Surrogate-model predictions

estimated HSE06 gives the nearest-neighbour configuration of Ga on the In sublattice and the P-on-O substitution in bixbyite In2O3 (Ia-3) a binding energy for Ga_In(0) + P_O(+1) → Ga_In–P_O(+1) of 0.96 eV.
surrogate HSE06 gives a complex of a P atom occupying a Ga site and an As vacancy in zinc-blende GaAs a defect-pair binding energy for P_Ga(+1) + v_As(-1) → P_Ga–v_As(0) of 1.34 eV.
ML-HSE06 gives the Fe interstitial in the first coordination shell of an empty Si lattice site in α-quartz SiO2 an association energy for v_Si(-4) + Fe_i(0) → v_Si–Fe_i(-4) of 2.02 eV.
estimated r2SCAN predicts that Pd(i) with charge 0 in WS2 (bulk 2H) has a rate-limiting migration barrier of 0.84 eV.
ML-estimated HSE06 predicts that the 1NN complex of the P_Al substitutional defect with S occupying one O site in α-Al2O3 has a binding energy (positive if they attract) (Fermi level at the valence band's top) of -1.83 eV.
ML-HSE06 predicts that Br on O's site next to Mg on Ti's site in rutile TiO2 (P42/mnm) (remark: shallow levels aren't counted) has a transition level above valence band (+1/-1) of 0.63 eV.
ML-HSE06 gives a complex of substitutional Ga on the C site and an interstitial F atom at nearest-neighbour separation in 4H-SiC (remark: shallow levels aren't counted) a (+2/+1) level measured from the valence band maximum of 0.56 eV.
estimated HSE06 predicts that the nearest-neighbour configuration of the Nb-on-Ca substitution and S on the F sublattice in fluorite CaF2 has a charge-neutral pair binding energy of 4.35 eV.